Output of a DFT surrogate for known or invented materials.

According to ML-hybrid DFT (HSE06), C14H14FeN10 (No. 57) has an estimated E_gap of 3.5 eV.
At the ML-DFT (r2SCAN) level, Zn2TeO5 (No. 15) (300 K) shows a monoisotopic lattice thermal conductivity of 3.1 W/m·K.
At the ML-DFT (r2SCAN) level, Mn6RhSi (No. 225) shows a plasma frequency of 3.1 eV.
At the ML model of a dielectric-dependent hybrid+SOC level, the BaSnO3/KTaxNb1−xO3 (x = 0.25) interface on SrTiO3(001) (remark: this method failed a lab check) shows a conduction band offset Ec(KTa0.25Nb0.75O3) − Ec(BaSnO3) of -0.3 eV.